Machine-learning estimates, not calculations

[surrogate DFT-HSE06] bixbyite In2O3 in Ia-3, interstitial Ni next to interstitial vanadium (V, which isn't a vacancy): binding energy E_b (E_F at midgap, energy released on pairing) = -1.66 eV
[ML-estimated DFT-HSE06] rhombohedral perovskite LaAlO3, Si(La)–Ta(La) pair: binding energy E_b (Si(La)[−1] + Ta(La)[−2] → (Si(La)-Ta(La))[−3], energy released on pairing) = 0.67 eV
[estimated DFT-HSE06] diamond cubic Si in Fd-3m, #227, Pd(Si)–Zn(Si) pair: binding energy E_b (Pd(Si)[+1] + Zn(Si)[−1] → (Pd(Si)-Zn(Si))[0], energy released on pairing) = 1.93 eV
[surrogate DFT-HSE06] 2H-MoS2, Ag(Mo)–F(S) pair: binding energy E_b (neutral defects, energy released on pairing) = 1.7 eV
[ML-DFT-HSE06] monoclinic HfO2, In(Hf)–Se(O) pair: binding energy E_b (E_F at the CBM, energy released on pairing) = 0.52 eV
[ML-estimated DFT-HSE06] wurtzite GaN in P63mc, interstitial F next to interstitial Na: binding energy E_b (neutral defects, energy released on pairing) = 3.37 eV
[ML-predicted DFT-HSE06] monoclinic ZrO2 in P21/c, #14, Sr(Zr)–Fe(i) pair: binding energy E_b (Sr(Zr)[−2] + Fe(i)[+1] → (Sr(Zr)-Fe(i))[−1], energy released on pairing) = 0.74 eV
[ML-predicted DFT-HSE06] 4H-SiC in P63mc, B on C's site next to interstitial Na: binding energy E_b (E_F at the VBM, energy released on pairing) = 0.37 eV